At the ML-DFT-r2SCAN level, Zr10Fe2Si3Ni4Sb5 (P3m1) shows a maximum on-site magnetic moment of 2.07 μ_B.